Approximate values: calculated results with some random noise added.

Using approximate PBE0, we find that the (+1/0) thermodynamic transition level above the valence band edge for the (V_Ca–La_Ca) defect complex in fluorite calcium fluoride (remark: the host may rearrange around La_Ca–v_Ca(+1)) is about 1.60 eV.
Using approximate r2SCAN, we find that the (0/-1) thermodynamic transition level above the valence band edge for the (V_O–Nb_Zr) defect complex in m-zirconium dioxide is about 4.0 eV.
Note that the approximate PBE0 (+2/+1) thermodynamic transition level above the valence band edge for the (F_i–S_O) defect complex in monoclinic hafnia (P2_1/c, No. 14) (remark: S_O–F_i can rearrange into a lower defect) is about 2.4 eV.
Based on approximate HSE06, the (+2/+1) thermodynamic transition level above the valence band edge for the (V_Si–Se_Si) defect complex in Si (silicon) (remark: at or just beyond a band edge in HSE06) is estimated at -0.18 eV.
The table lists the approximate r2SCAN (+4/+3) thermodynamic transition level above the valence band edge for Al on Sc's site next to N on O's site in cubic Sc2O3 (Ia-3) (remark: the host may rearrange around Al_Sc–N_O(+3)) as 0.47 eV.
The approximate r2SCAN value of the (+4/+2) thermodynamic transition level above the valence band edge for Hf on Zr's site next to N on O's site in monoclinic ZrO2 (P21/c) is about 0.20 eV.
